Surrogate-model predictions

P4/mmm FePt(100) on Fm-3m Xe(100) / ML-predicted r2SCAN+rVV10 (remark: this method failed a lab check: work of separation) / work of separation 0.21 J/m²
Fm-3m Ir(111) on P63/mmc PtSb(10-10) / ML-predicted r2SCAN+rVV10 / work of separation 2.39 J/m²
Fm-3m ThSe(100) on P6/mmm LaGa2(10-12) / ML-predicted r2SCAN+rVV10 / work of separation 1.57 J/m²
Si3Ge (210) [P-4m2] [diamond structure (310)]/KInTe2 (110) [I4/mcm] junction / ML-predicted r2SCAN+rVV10 / work of separation 1.15 J/m²